Rough figures, taken from calculations and perturbed at random.

At the approximate HSE06 level, the (+1/0) thermodynamic transition level below the conduction band edge for substitutional C on the Al site (CAl) in sapphire (Al2O3) is about 3.65 eV.
The approximate r2SCAN value of the migration energy (Em) for three-dimensional transport for vanadium diffusing interstitially in Si (q = +2, unpaired electrons: 3) is 1.50 eV.
For the E_mig within the (0 0 1) plane of K migration by the interstitial mechanism in MoS2 (P63/mmc, bulk 2H, charge +1) (remark: r2SCAN's barrier changed by -0.35 eV from the smaller supercell to the larger, so it may not be converged in the cell's size), approximate r2SCAN yields about 1.19 eV.
Method: approximate r2SCAN; property: ΔG_seg at grain boundaries; structure: the Rh(Ge) alloy at 850 K; value: -0.7 eV.
For zinc occupying Ge or Si lattice sites at the interface of Si0.75Ge0.25 on (110)-oriented silicon (sheet concentration of 1.19×10¹⁴ atoms/cm²) (remark: the alloy is an ordered stand-in), the interfacial segregation energy relative to bulk Si0.75Ge0.25 at the approximate HSE06 level of theory is 0.11 eV.
In the approximate r2SCAN description of C on Si's site next to C on Si's site in 3C-SiC (F-43m), the minimum energy found with respect to the nearest pair for charge 0 and defect–defect distance 4.36 Å is 0.2 eV.
Using approximate r2SCAN+rVV10 with HSE06 band edges, we find that the CBO (film − the substrate) for P-3m1 BaMg2Bi2(0001) on Pnnm RuP2(101) is 0.28 eV.
With approximate r2SCAN, the dopant segregation energy (interface minus Si bulk) for the Ge/Si(001) heterojunction with B on an interfacial Ge or Si site (sheet concentration of 0.84×10¹⁴ atoms/cm²) is -0.3 eV.
